Sn2Sr3O7 (space group #2)
functional: ML-HSE06 hybrid DFT
estimated electronic band gap: 4.0 eV

HgxCd1−xTe (x = 0.125)/ZnxCd1−xTe (x = 0.4375), (001) orientation, at the in-plane lattice constant of CdTe
functional: ML-HSE06 + SOC
remark: this method failed a lab check
band offset VBM(Hg0.125Cd0.875Te) − VBM(Zn0.4375Cd0.5625Te): 0.0 eV

OsNb15 (space group #221)
functional: ML-r2SCAN meta-GGA
estimated electronic band gap: 0.0 eV

Mg5GdSr5LiO12 (space group #11)
functional: ML-r²SCAN+D4
ΔEf: -2.9 eV/atom

SrAgAu2Zn (space group I-4m2)
functional: ML-r2SCAN meta-GGA
bare plasma frequency ωpl: 5.6 eV

In0.3125Ga0.6875As0.125Sb0.875/AlxGa1−xSb (x = 0.0625), (001) orientation, at the in-plane lattice constant of InAs
functional: ML-HSE06 + SOC
remark: this method failed a lab check
band offset VBM(In0.3125Ga0.6875As0.125Sb0.875) − VBM(Al0.0625Ga0.9375Sb): 0.1 eV

V10Tl6Sc2O29 (space group #1)
functional: ML-r²SCAN+U
ΔEf: -2.3 eV/atom

MnSc4ZrSb2Te14 (space group #2)
functional: ML-HSE06 hybrid DFT
estimated electronic band gap: 0.6 eV

ThTeS (space group #62)
functional: ML-r2SCAN meta-GGA
shear modulus G: 39 GPa

LaAlxY1−xO3 (x = 0.5)/SrHfO3, (001) orientation, at the in-plane lattice constant of AgNbO3
functional: an ML model of a dielectric-dependent hybrid + SOC
remark: this method failed a lab check
band offset CBM(SrHfO3) − CBM(LaAl0.5Y0.5O3): -0.9 eV

Nb14Se5 (space group #129)
functional: ML-r2SCAN meta-GGA
remark: without LO-TO splitting
top zone-centre optical mode: 269 cm^-1

Ga2V4N (space group #141)
functional: ML-DFT (PBEsol)
estimated electronic band gap: 0.0 eV